The following values are all machine-learning estimates of the named functional's results, rather than calculations or measurements. Some random noise has been added.

The predicted segregation energy (minimum dopant energy over interface sites minus its energy within the semiconductor) for Bi occupying one Ge site at the interface that Ge(110) forms with Ni2Ge (remark: an idealized interface), using ML-estimated DFT (r2SCAN), is -1.38 eV.
For the minimum segregation energy (interface minus semiconductor interior, at the most favourable site) for the TaGe2/Si(001) interface with interstitial Pt (remark: an idealized interface), the ML-estimated DFT (r2SCAN) value is about -2.4 eV.
Result for interstitial B where TiAl meets Si(110) (remark: an idealized interface), ML-estimated DFT (r2SCAN) level, interface segregation energy (referenced to the dopant inside the semiconductor, negative if the best interface site attracts it): about -3.9 eV.
Q: What is the ML-estimated DFT (r2SCAN) energy of segregation (dopant at the optimal interface site minus dopant in the semiconductor) for one Al atom in place of a host Ge atom at the interface of Ge(111) with an overlayer of Ca5Si3 (remark: an idealized interface)? A: about -0.31 eV.
In ML-estimated DFT (r2SCAN), the interface segregation energy (referenced to the dopant inside the semiconductor, negative if the best interface site attracts it) associated with the O_i defect in the interfacial region of V3Ge/SiGe(110) (remark: an idealized interface) is about -1.23 eV.
Note that the ML-estimated DFT (r2SCAN) best-site segregation energy (interface minus semiconductor interior) for one W atom in an interstitial position placed at the amorphous AlLaO3-on-Ge(001) interface (remark: an idealized interface; a learned potential made the glass) is -1.65 eV.
With ML-estimated DFT (r2SCAN), the segregation energy (dopant energy at the best interface site minus that inside the semiconductor) for interstitial Mn at the plane of contact between amorphous Ga0.7La0.3O1.5 and Si(001) (remark: an idealized interface; a learned potential made the glass) is 0.2 eV.
Evaluating the interfacial dopant segregation energy for one Mg atom in place of a host Si atom at the Si(001) face beneath a layer of amorphous Zr0.9Al0.1O1.95 (remark: an idealized interface; a learned potential made the glass) with ML-estimated DFT (r2SCAN) gives -1.1 eV.
In the ML-estimated DFT (r2SCAN) description of the Hf/Si(001) heterointerface hosting an interstitial Cl atom (remark: an idealized interface), the best-site segregation energy (interface minus semiconductor interior) is about -1.6 eV.
If ML-estimated DFT (r2SCAN) is used for C at a site normally held by Si placed at the NbCrN (relaxed from COD 1528599)-on-Si(001) interface (remark: an idealized interface), the resulting dopant segregation energy is -0.86 eV.
Density functional theory with ML-estimated DFT (r2SCAN) puts the segregation energy (minimum dopant energy over interface sites minus its energy within the semiconductor) for Na at an interstitial site at the SiGe(110) face beneath a layer of TiAl (remark: an idealized interface) at -2.1 eV.
Our ML-estimated DFT (r2SCAN) estimate of the energy of segregation (dopant at the optimal interface site minus dopant in the semiconductor) for the Cl_i defect placed at the Ru-on-Si(111) interface (remark: an idealized interface) is -3.4 eV.
With the ML-estimated DFT (r2SCAN) functional, the segregation energy per dopant atom for Hf3Ge2 on Ge(110) with the C-on-Ge substitution at the interface (remark: an idealized interface) works out to about -1.93 eV.
Here the segregation energy per dopant atom for an extra Al atom between lattice sites at the interface that Ge(110) forms with La (remark: an idealized interface) is given by ML-estimated DFT (r2SCAN) as -3.2 eV.
